Surrogate-model predictions

ferroelectric orthorhombic HfO$_2$, (Nb$_{Hf}$–V$_{O}$) defect complex
functional: ML-HSE
binding energy (positive if they attract) (Fermi level at the host's own trapped hole's level): 0.01 eV

θ-Al2O3 (space group C2/m), C on O's site next to Mn on Al's site
functional: ML-estimated HSE
binding energy (positive if they attract) (C_O(+3) + Mn_Al(+1) → C_O–Mn_Al(+4)): 0.97 eV